Surrogate-model predictions for known or invented materials.

- VNi₂SO in F4̄3m: ML-DFT (r2SCAN) shear modulus 46.9 GPa
- BaPd₄Bi₁₂ intermetallic in Im3̄: ML-r2SCAN+rVV10 energy of formation -0.28 eV/atom